## SnMoO₅ (P2₁, no. 4)
ML-r2SCAN+rVV10 results
bulk modulus B: 84 GPa